Machine-learning estimates, not calculations

ML-predicted HSE run on zinc-blende gallium antimonide, cobalt interstitial paired with a chlorine interstitial (remark: shallow levels aren't counted) finished: E(2+/0) - E_VBM = 0.14 eV